# Estimates from a network trained on simulations for materials that may not exist

1. W8Co7 (P42/mnm, tetragonal), (310) facet: ML-r2SCAN surface energy 3.17 J/m2
2. W2SO6 (P-31m, trigonal), (10-12) facet: ML-r²SCAN+U+rVV10 surface energy 0.52 J/m2
3. Na4F (R-3m, rhombohedral), (01-18) facet: ML-r2SCAN surface energy 0.22 J/m2
4. IrRh5Zr6 (Immm, orthorhombic), (103) facet: ML-PBEsol surface energy 1.79 J/m2
5. ZnNa2B2O5 (C2, monoclinic), (20-1) facet: ML-r2SCAN surface energy 0.65 J/m2
6. Ba8Pt2Au3 (C2/m), (001) surface: ML-r2SCAN surface energy 0.31 J/m2
7. C10H8I2N2O2Pb (C2/c, monoclinic), (011) facet: ML-r²SCAN+rVV10 surface energy 0.16 J/m2
8. VRh2Pt (Amm2), (100) surface: ML-r2SCAN surface energy 2.42 J/m2
9. CdNiY4 (F-43m, cubic), (100) facet: ML-r2SCAN surface energy 1.16 J/m2
10. Cu3SiSe4 (I-42m, tetragonal), (101) facet: ML-r2SCAN surface energy 0.46 J/m2
11. SnGa4O (F-43m, cubic), (100) facet: ML-r2SCAN surface energy 0.31 J/m2
12. SnGa2HgP4 (I-4, tetragonal), (114) facet: ML-r²SCAN+rVV10 surface energy 0.90 J/m2